Rough figures, taken from calculations and perturbed at random

approximate HSE06 run on α-Al2O3, substitutional hafnium on the aluminum sublattice beside calcium substituting for aluminum finished: transition level above valence band (0/-1) = 7.14 eV